Estimates for ideal, clean interfaces

- P4/mmm FeNi(101) on I4/mcm CuAl2(110): ML-r2SCAN+rVV10 work of separation W_sep 3.8 J/m2